Estimates, from a fitted model

# ML-estimated fundamental band gap [electron-volts]; ML-estimated shear modulus G [GPa]; ML-estimated bulk modulus K [gigapascals]
Gd3Br3N2 is 3.04 22.7 42.2
K2GeBr0.42Cl5.58 is 3.47 7.3 14.7
Ta0.1In2CuP0.9Se2 is 1.18 23.3 55
Sr6Dy3Sb7W2O30 is 3.32 47.6 95
TlCr4.5In0.5O8 is 2.23 70 162
Mg0.74Mn0.26GeN2 is 3.19 80 156
Ag2FeClO4 is 2.05 15.9 64
Cs0.36Rb8.64Bi13S24 is 1.31 17.4 31.6